# Values estimated by a neural network for materials that may not exist

Calculations on tetragonal HLaTiO4 (P4/nmm) (at T = 300 K) with ML-r2SCAN meta-GGA yield a phonon frequency below which 50% of the heat is carried of 77.2 cm-1.
With ML-r2SCAN+rVV10, we obtain for hexagonal Am4OCl6 (P6_3mc) (at T = 300 K) a phonon frequency below which 50% of the heat is carried of 21.1 cm-1.
Calculations on monoclinic Os(SeO3)2 (P2_1/c) (at T = 300 K) with ML-r2SCAN meta-GGA yield a phonon frequency below which 50% of the heat is carried of 41.7 cm-1.
Calculations on Na4TiAg2Se2F18 (P-1) (at 300 K) with ML-r2SCAN+rVV10 yield a phonon frequency below which 50% of the heat is carried of 34.1 cm-1.
With ML-r2SCAN meta-GGA, we obtain for monoclinic Pr3Si2O7F3 (C2/m) (at T = 300 K) a phonon frequency below which 50% of the heat is carried of 50.9 cm-1.
With ML-r2SCAN meta-GGA, we obtain for monoclinic SbPO4 (P2_1/m) (at T = 300 K) a phonon frequency below which 50% of the heat is carried of 48.7 cm-1.
With ML-r2SCAN+rVV10, we obtain for hexagonal Yb4OI6 (P6_3mc) (at T = 300 K) a phonon frequency below which 50% of the heat is carried of 19.8 cm-1.
With ML-r2SCAN+rVV10, we obtain for orthorhombic Mg5Cd9Hg6S20 (Amm2) (at T = 300 K) a phonon frequency below which 50% of the heat is carried of 31.1 cm-1.
Calculations on cubic KSbO3 (Fd-3m) (at T = 300 K) with ML-r2SCAN meta-GGA yield a phonon frequency below which 50% of the heat is carried of 98 cm-1.
Calculations on hexagonal Ba3Rh(CAs)3 (P6_3/m) (at T = 300 K) with ML-r2SCAN meta-GGA yield a phonon frequency below which 50% of the heat is carried of 33.3 cm-1.
Calculations on orthorhombic RbBaTi4BiSe10 (Pmmn) (at T = 300 K) with ML-r2SCAN+rVV10 yield a phonon frequency below which 50% of the heat is carried of 38.8 cm-1.
With ML-r2SCAN meta-GGA, we obtain for rhombohedral Ba2CaB6Ir3O18 (R-3) (at T = 300 K) a phonon frequency below which 50% of the heat is carried of 52.6 cm-1.
Calculations on orthorhombic RbMnTe2 (Cmcm) (at T = 300 K) with ML-r2SCAN meta-GGA yield a phonon frequency below which 50% of the heat is carried of 30.9 cm-1.
Calculations on tetragonal Sr4Ti3O10 (I4/mmm) (at T = 300 K) with ML-r2SCAN meta-GGA yield a phonon frequency below which 50% of the heat is carried of 136 cm-1.
Calculations on monoclinic ZnGa2Se2S2 (C2) (at T = 300 K) with ML-r2SCAN meta-GGA yield a phonon frequency below which 50% of the heat is carried of 43.7 cm-1.
Calculations on monoclinic CaLaScTiO6 (Pc) (at T = 300 K) with ML-r2SCAN+U yield a phonon frequency below which 50% of the heat is carried of 59.2 cm-1.